Learned estimates of DFT results for real and hypothetical materials:

With ML-r²SCAN, we obtain for monoclinic Ni1 Si3 Sr1 (space group Pm) (remark: without LO-TO splitting) a top zone-centre optical mode of 378 1/cm.